Q: What does ML-r2SCAN+rVV10 with HSE06 band edges give for a La-site vacancy (V_La) in PbLa₂ZnS₅ (I4/mcm) (remark: further charges may be stable)?
A: The acceptor ionization energy (0/-1) is 0.4 eV.

Task: estimate the ML-HSE06 hybrid DFT result for B on P's site in Mg2Si2As3P (C2) (remark: further charges may be stable).
Answer: acceptor ionization energy (0/-1) 0.7 eV

Task: estimate the ML-HSE06 hybrid DFT result for a Mg-for-Al substitution (Mg_Al) in Ca₃Al₂Si₃O₁₂ (Ia3̄d) (remark: further charges may be stable).
Answer: acceptor ionization energy (0/-1) 0.7 eV

Q: What does ML-r2SCAN with HSE06 band edges give for a Zr-site vacancy (V_Zr) in SrZrTeO₆ (P312) (remark: further charges may be stable)?
A: The acceptor ionization energy (0/-1) is 2.3 eV.

Task: estimate the ML-r2SCAN with HSE06 band edges result for N on Se's site in Li3Al3AsSe7 (P-6) (remark: further charges may be stable).
Answer: acceptor ionization energy (0/-1) 0.4 eV

Q: What does ML-HSE06 hybrid DFT give for a Cu-site vacancy (V_Cu) in Cu₃AuSeS (I2₁3) (remark: further charges may be stable)?
A: The acceptor ionization energy (0/-1) is 0.0 eV.

Q: What does ML-DD-RSH-CAM give for a Mn-for-Al substitution (Mn_Al) in La₂AlWN₅ (P4₂/mbc) (remark: further charges may be stable)?
A: The acceptor ionization energy (0/-1) is 1.2 eV.

Task: estimate the ML-r2SCAN with HSE06 band edges result for a C-for-N substitution (C_N) in ordered Ga₀.₂₅Al₀.₇₅N (P4̄3m) (remark: further charges may be stable).
Answer: acceptor ionization energy (0/-1) 1.8 eV

Task: estimate the ML-r2SCAN with HSE06 band edges result for O on the Cl site (O_Cl) in Ge₂(BO₃)Cl (P321) (remark: further charges may be stable).
Answer: acceptor ionization energy (0/-1) 1.2 eV

Task: estimate the ML-r2SCAN with HSE06 band edges result for S on Br's site in Br4P6N12S (I-43m) (remark: further charges may be stable).
Answer: acceptor ionization energy (0/-1) 1.8 eV

Task: estimate the ML-HSE06 hybrid DFT result for a C-for-P substitution (C_P) in ordered GaAs₀.₅P₀.₅ (P4̄m2) (remark: further charges may be stable).
Answer: acceptor ionization energy (0/-1) 0.0 eV

Q: What does ML-DD-RSH-CAM give for a Sn-for-Sb substitution (Sn_Sb) in BaSbO₂Cl (Cmcm) (remark: further charges may be stable)?
A: The acceptor ionization energy (0/-1) is 2.1 eV.

Task: estimate the ML-HSE06 hybrid DFT result for a N-for-Se substitution (N_Se) in InIrSe₃ (R3̄) (remark: further charges may be stable).
Answer: acceptor ionization energy (0/-1) 0.3 eV

Task: estimate the ML-r2SCAN+rVV10 with HSE06 band edges result for a N-site vacancy (V_N) in CuGe₂N₃ (Cmcm) (remark: further charges may be stable).
Answer: acceptor ionization energy (0/-1) 1.5 eV

Task: estimate the ML-r2SCAN with HSE06 band edges result for N vacancy in Ca3P6O6N8 (P-3) (remark: further charges may be stable).
Answer: acceptor ionization energy (0/-1) 2.9 eV

Task: estimate the ML-HSE06 hybrid DFT result for S on Cu's site in Y3CuSnS7 (P63) (remark: further charges may be stable).
Answer: acceptor ionization energy (0/-1) 1.2 eV

Task: estimate the ML-DD-RSH-CAM result for N on the H site (N_H) in calcium nitride hydride (I4₁/amd) (remark: further charges may be stable).
Answer: acceptor ionization energy (0/-1) 2.6 eV

Task: estimate the ML-DD-RSH-CAM result for a Li-for-Be substitution (Li_Be) in BeSnAsP (I2₁2₁2₁) (remark: further charges may be stable).
Answer: acceptor ionization energy (0/-1) 0.0 eV

Q: What does ML-r2SCAN+rVV10 with HSE06 band edges give for N on Se's site in Sr2Ge2Se5 (P21/c) (remark: further charges may be stable)?
A: The acceptor ionization energy (0/-1) is 0.6 eV.

Q: What does ML-HSE06 hybrid DFT give for a vanadium-for-Ga substitution in gallium phosphide (P6₃mc) (remark: further charges may be stable)?
A: The acceptor ionization energy (0/-1) is 1.6 eV.

Task: estimate the ML-r2SCAN+rVV10 with HSE06 band edges result for a Si-site vacancy (V_Si) in SnGeSiS₆ (Fdd2) (remark: further charges may be stable).
Answer: acceptor ionization energy (0/-1) 2.1 eV

Q: What does ML-DD-RSH-CAM give for Cd on the S site (Cd_S) in MgCd₂S₃ (Cmc2₁) (remark: further charges may be stable)?
A: The acceptor ionization energy (0/-1) is 3.6 eV.

Q: What does ML-r2SCAN+rVV10 with HSE06 band edges give for P on S's site in Ba2BiInS5 (Cmc21) (remark: further charges may be stable)?
A: The acceptor ionization energy (0/-1) is 0.6 eV.

Q: What does ML-r2SCAN with HSE06 band edges give for a Li-for-Zn substitution (Li_Zn) in zinc sulphide (P6₃mc) (remark: further charges may be stable)?
A: The acceptor ionization energy (0/-1) is 0.3 eV.

Task: estimate the ML-r2SCAN+rVV10 with HSE06 band edges result for N on Te's site in KLaTe2 (R-3m) (remark: further charges may be stable).
Answer: acceptor ionization energy (0/-1) 0.3 eV

Q: What does ML-r2SCAN with HSE06 band edges give for a Li-site vacancy (V_Li) in lithium scandate (R3̄m) (remark: further charges may be stable)?
A: The acceptor ionization energy (0/-1) is 0.8 eV.

Task: estimate the ML-r2SCAN with HSE06 band edges result for Li on the K site (Li_K) in K₂Li₂ZrS₄ (C2/m) (remark: further charges may be stable).
Answer: acceptor ionization energy (0/-1) 2.4 eV

Q: What does ML-HSE06 hybrid DFT give for a Te-for-F substitution (Te_F) in BaTaF₇ (Pa3̄) (remark: further charges may be stable)?
A: The acceptor ionization energy (0/-1) is 5.2 eV.

Task: estimate the ML-HSE06 hybrid DFT result for a N-for-S substitution (N_S) in K₂ZnSb(SH)S₃ (P1̄) (remark: further charges may be stable).
Answer: acceptor ionization energy (0/-1) 1.4 eV

Task: estimate the ML-r2SCAN+rVV10 with HSE06 band edges result for an In-site vacancy (V_In) in Sm₃InS₆ (Pnnm) (remark: further charges may be stable; 4f levels left out).
Answer: acceptor ionization energy (0/-1) 0.6 eV

Q: What does ML-DD-RSH-CAM give for a native O interstitial (Oᵢ) in MgH₂P₂O₇ (P1̄) (remark: further charges may be stable)?
A: The acceptor ionization energy (0/-1) is 5.4 eV.

Q: What does ML-HSE06 hybrid DFT give for Co on Sn's site in Cu2CdSnTeSe3 (Cm) (remark: further charges may be stable)?
A: The acceptor ionization energy (0/-1) is 0.0 eV.